Every entry in this file is a machine-learned estimate of what the listed functional would return, not a calculated or measured result. Some random noise has been added.

Note on Cr(110) on Ta-ended tungsten carbide-type TaN(0001) with B at 0.83 monolayer coverage trapped beneath the film (remark: not checked against measurements): work of separation (relaxed, with the impurity staying on whichever surface gives the lower energy) with estimated r2SCAN is 6.1 J/m².
Turning to substitutional Mg on the Si site at the CaSi/SiGe(001) interface (remark: an idealized interface), the estimated r2SCAN interfacial segregation energy (energy at the preferred interface site, taking the semiconductor interior as zero) amounts to -1.07 eV.
Density functional theory with estimated r2SCAN puts the bulk-to-interface segregation energy for the Ru/SiGe(001) interface with Sn on a host lattice site (remark: an idealized interface) at 0.0 eV.
At the estimated r2SCAN level, the relaxed work of adhesion for Zn(0001)/rutile-type TiO2(110) with 7.8 atoms/nm² of H between film and substrate (remark: not checked against measurements) is 0.1 J/m².
Density functional theory with estimated HSE06 puts the neutral-pair binding energy for substitutional Ru directly beside Br at a site normally held by Ge in germanium at 1.33 eV.
For a system consisting of the defect in silicon made by adding the Mo interstitial to a vacant site bordered by three Ge in substitutional positions, the estimated HSE06 trap binding energy (last interstitial only, all species neutral, positive if trapped) is about 2.6 eV.
Based on estimated HSE06, the defect binding energy (pair and separate parts all uncharged, positive means bound) for substitutional Br on the S site paired with the Li adatom at nearest-neighbour distance in monolayer MoS2 is estimated at 0.76 eV.
Checked the estimated r2SCAN bulk-to-interface transfer energy (dopant energy at the best interface site minus that in the semiconductor) for an interface between YGe and Si(111) containing a substitutional Zn atom (remark: an idealized interface) and got about -2.26 eV.
For the first-neighbour pair formed by one B atom in place of a host Ti atom and the Ti monovacancy in SrTiO3, the estimated HSE06 binding energy (drop in energy from two distant neutral defects to one neutral pair) is -1.1 eV.
Note on As on the S sublattice as a nearest neighbour of Mn on the Mo sublattice in MoS2 (P63/mmc): pair stabilization energy (energy saved by combining two neutral defects into a neutral complex) with estimated HSE06 is 0.7 eV.
Evaluating the binding energy (neutral pair relative to its separate neutral parts, positive if bound) for Y on a host lattice site directly beside substitutional Cl in silicon with estimated HSE06 gives 3.6 eV.
